Surrogate-model predictions

Within ML-r2SCAN+rVV10, Pnma Ni₂Ge(001)/Imm2 Cu₂SnTe₃(010) is found to have an ideal work of separation (W_sep) of 1.76 J/m².
Within ML-r2SCAN+rVV10, Pm3̄m BaNbO₃(100)/Pm3̄m NbO(100) is found to have an ideal work of separation (W_sep) of 4.92 J/m².